README: all listed values are machine-learned estimates of what the stated method would give and should not be cited as calculations or measurements. Some random noise has been added.

Within ML-predicted r2SCAN, the relaxed interfacial work of separation for Zn(0001) on Ga2O3(100) (β-gallia structure) with 8.5 Ti atoms per square nanometre where the two meet (remark: not checked against measurements) comes to about 1.7 J/m2.
If ML-predicted r2SCAN+rVV10 is used for ZrO2(111) (baddeleyite structure) coated with In(101), with 3.4 atoms/nm² of C at the boundary (remark: this method failed a lab check: a work of adhesion's change between two substrates), the resulting relaxed separation energy per unit area is about 0.5 J/m².
The ML-predicted r2SCAN+rVV10 value of the impurity-modified work of separation for HfO2(111) (baddeleyite structure) covered first with C at 12.3 atoms per nm² and then with CuZn(110) (remark: this method failed a lab check: a work of adhesion's change between two substrates) is about 0.4 J/m².
Going by ML-predicted r2SCAN+rVV10, the work of separation (relaxed, with the impurity staying on whichever surface gives the lower energy) for the interface between Cu3Au(111) and Al-ended Ti2AlN(0001) (211 MAX structure) containing O at 5.0 atoms per nm² (remark: this method has passed no lab check, and failed one on pairs that react) should be 2.63 J/m².
The ML-predicted r2SCAN result for the interfacial work of separation of the interface between TiAl(101) and CaO(001) (rock salt structure) containing 10.2 H atoms per square nanometre (remark: not checked against measurements) is about 0.4 J/m2.
In the ML-predicted r2SCAN description of Nb(110) bonded to A-type sesquioxide-type La2O3(0001) with 12.8 atoms of Cl per square nanometre in between (remark: not checked against measurements), the relaxed separation work is 0.8 J/m2.
The entry for AgMg(110) on ilmenite-type ZnTiO3(0001) with S at a dose of 4.5e14 cm^-2 trapped beneath the film (remark: not checked against measurements) records the ML-predicted r2SCAN work of separation (relaxed separated slabs minus the joined interface, per unit area, with the impurity on its preferred side) as about 1.3 J/m².
For a film of Pt(111) on GeO2(101) (rutile structure) with Cr at an areal density of 3.2 nm^-2 at the interface (remark: this method failed a lab check: a work of adhesion's change between two substrates), we find the ML-predicted r2SCAN+rVV10 work of adhesion (energy per area to part the interface into relaxed surfaces, leaving the impurity where the energy is lower) to be 1.8 J/m2.
The ML-predicted r2SCAN prediction for the relaxed interfacial work of separation of rhombohedral MoB2-type MoB2(10-14) coated with AgMg(110), with 4.3 atoms/nm² of N at the boundary (remark: not checked against measurements) is 2.8 J/m².
The relaxed adhesion energy (work per area to split the interface, minimized over which surface keeps the impurity) that ML-predicted r2SCAN+rVV10 assigns to a film of Ag(111) on NiSi2(111) (fluorite structure) with 4.0e14 Mg atoms per square centimetre at the interface (remark: this method has passed no lab check, and failed one on pairs that react) is about 1.5 J/m2.
With exchange and correlation described by ML-predicted r2SCAN, the relaxed separation work (lower of the values for leaving the impurity on the film or on the substrate) for the interface between Zn(0001) and V-ended A15-type V3Si(111) containing 1.1e15 atoms/cm² of S (remark: not checked against measurements) is 0.5 J/m².
The ML-predicted r2SCAN+rVV10 result for the work of separation (relaxed, with the impurity staying on whichever surface gives the lower energy) of the Co(0001)/rock salt-type TiN(110) junction incorporating B impurities at 4.8e14 cm⁻² (remark: this method has passed no lab check, and failed one on pairs that react) is 3.7 J/m².
For reference, the ML-predicted r2SCAN relaxed separation energy per unit area for an interface holding Cr at 5.0 atoms per nm² between TiN(001) and OsO2(110) (rutile structure) (remark: not checked against measurements) is about 1.40 J/m2.
Note that the ML-predicted r2SCAN+rVV10 relaxed work of separation (impurity left on the energetically preferred surface) for NbO(110) (niobium monoxide structure) coated with Ti(0001), with F at a coverage of 1.05 ML at the boundary (remark: this method has passed no lab check, and failed one on pairs that react) is 1.1 J/m².
The ML-predicted r2SCAN+rVV10 number for the work of separation of a layer of Sn(100) on a substrate of β-YF3-type YF3(010) with 1.4e15 atoms/cm² of H sandwiched between them (remark: this method failed a lab check: a work of adhesion's change between two substrates) is about 0.4 J/m².
Estimated work of separation after relaxation for the Ru(0001)/Ta2O5(100) (B-type pentoxide structure) stack with H at a coverage of 1/3 ML between the layers (remark: not checked against measurements) (ML-predicted r2SCAN): 0.3 J/m².
Property: work of separation (relaxed separated slabs minus the joined interface, per unit area, with the impurity on its preferred side); system: Mo(110) on MnP-type PtSi(111) with a sheet density of 6.8e14 Cl atoms per cm² between them (remark: this method has passed no lab check, and failed one on pairs that react); ML-predicted r2SCAN+rVV10 value: 0.3 J/m2.
According to ML-predicted r2SCAN, the relaxed film-substrate work of separation for the Ga(010)/MgF2(100) (rutile structure) boundary decorated with an amount of Cl equivalent to 3/4 ML (remark: not checked against measurements) equals 0.0 J/m².
